1. B-terminated aluminium diboride-type ScB2 (0001) with a Re (0001) overlayer: ML-r2SCAN+rVV10 (remark: this method failed a lab check) interface separation energy 6.0 J/m2
2. tin(IV) sulfite (Sn(SO3)2) [P42/mmc, #131]: ML-r2SCAN+rVV10 predicted energy band gap 2.7 eV
3. K10Sr2CrTc2WO18 [P21, #4]: ML-DFT (r2SCAN) m_h 29 m_0
4. LaVO3 [Pnma]: ML-hybrid DFT (HSE06) predicted energy band gap 2.5 eV
5. a-Te-Mo-As-S (18 at.% Mo, 12 at.% As and 7 at.% S, balance Te): ML-DFT (r2SCAN) (remark: a learned potential made the glass) static dielectric constant 23
6. Ir (100)/ML PtS2 contact: ML-r2SCAN+rVV10 with HSE06 band edges (remark: this method failed a lab check) electron barrier height 1.3 eV
7. Mg2CdZnTe4 [I-4, #82]: ML-r2SCAN+rVV10 shear modulus μ 15 GPa
8. Hf5W4N [Immm, #71]: ML-DFT (r2SCAN) heat of formation -0.4 eV per atom